Estimates from a network trained on simulations for real and hypothetical materials (not calculations).

With ML-r²SCAN+rVV10, we obtain for Mo(110) on C-ended W2C(110) (ζ-Fe2N structure) a film–substrate separation of 1.59 Å.

Calculations on the Tl(0001)/Li3PO4(110) interface with ML-r²SCAN+rVV10 yield a film–substrate separation of 2.79 Å.

Calculations on the CuZn(110)/GaN(11−20) interface with ML-r²SCAN+rVV10 yield a film–substrate separation of 2.07 Å.

With ML-r²SCAN+rVV10, we obtain for the Sb(0001)/MoB(110) interface a film–substrate separation of 2.05 Å.

With ML-r²SCAN+rVV10, we obtain for the Ba(110)/YB6(111) interface a film–substrate separation of 2.33 Å.

Calculations on the V(110)/Mo2C(110) interface with ML-r²SCAN+rVV10 yield a film–substrate separation of 1.48 Å.

Calculations on the Al(001)/WSi2(001) interface with ML-r²SCAN+rVV10 yield a film–substrate separation of 1.97 Å.

With ML-r²SCAN+rVV10, we obtain for the RuAl(110)/WSi2(110) interface a film–substrate separation of 2.11 Å.

With ML-r²SCAN+rVV10, we obtain for the Al3Sc(111)/B-terminated ReB2(0001) interface a film–substrate separation of 1.78 Å.

Calculations on the Ir(111)/W2C(101) interface with ML-r²SCAN+rVV10 yield a film–substrate separation of 1.93 Å.

With ML-r²SCAN+rVV10, we obtain for the Cd(0001)/V-terminated V3Si(001) interface a film–substrate separation of 2.00 Å.

With ML-r²SCAN+rVV10, we obtain for the W(110)/HfN(001) interface a film–substrate separation of 2.36 Å.